Estimates for ideal, clean interfaces

β′-NbRu(110)/orthorhombic NiGe(011) | ML-predicted r2SCAN+rVV10 | work of separation (WoS): 3.65 J/m2
Ti(0001) on NiSi(111) (MnP structure) | ML-predicted r2SCAN+rVV10 (remark: this method has passed no lab check, and failed one on pairs that react) | interfacial cleavage energy: 4.61 J/m2
hexagonal Hf5Al3N(0001)/α-Ti3SiC2(0001) | ML-predicted r2SCAN+rVV10 | work of separation (WoS): 4.04 J/m2
orthorhombic IrSi(010)/hcp Er(10-11) | ML-predicted r2SCAN+rVV10 | work of separation (WoS): 4.02 J/m2
cubic GaP(110)/tetragonal AlInP2(112) [zincblende (110)] | ML-predicted r2SCAN+rVV10 | work of separation (WoS): 2 J/m2
cubic GaP(110)/orthorhombic Bi2TeO6(010) | ML-predicted r2SCAN+rVV10 | work of separation (WoS): 1.43 J/m2
cubic Ir(111)/tetragonal Ca3BN3(110) | ML-predicted r2SCAN+rVV10 (remark: this method failed a lab check: work of separation) | work of separation (WoS): 1.96 J/m2
bcc Cs(110)/cubic LaNi2(100) | ML-predicted r2SCAN+rVV10 | work of separation (WoS): 0.66 J/m2
CoAl(110) on LaInO3(100) (orthorhombic perovskite structure) | ML-predicted r2SCAN+rVV10 (remark: this method failed a lab check: a work of adhesion's change between two substrates) | interfacial cleavage energy: 2.08 J/m2
tetragonal Hf3Ge2(110)/rhombohedral KLaO2(0001) | ML-predicted r2SCAN+rVV10 (remark: this method failed a lab check: work of separation) | work of separation (WoS): 0.42 J/m2
tetragonal WB(001)/tetragonal Zr2Si(001) | ML-predicted r2SCAN+rVV10 | work of separation (WoS): 4.44 J/m2
monoclinic TaAs2(20-1)/hexagonal InGaO3(10-12) | ML-predicted r2SCAN+rVV10 (remark: this method failed a lab check: work of separation) | work of separation (WoS): 1.83 J/m2
trigonal MgI2(0001)/rhombohedral Ca2Pt3O8(0001) | ML-predicted r2SCAN+rVV10 | work of separation (WoS): 0.32 J/m2
tetragonal WB(001)/rutile CoF2(100) | ML-predicted r2SCAN+rVV10 (remark: this method failed a lab check: work of separation) | work of separation (WoS): 1.34 J/m2
P63/mmc InSe(0001) on P-3m1 Ac2O3(0001) | ML-predicted r2SCAN+rVV10 | work of separation (WoS): 0.82 J/m2
tetragonal ZrO2(100)/paraelectric BaAl2O4(0001) | ML-predicted r2SCAN+rVV10 | work of separation (WoS): 2.08 J/m2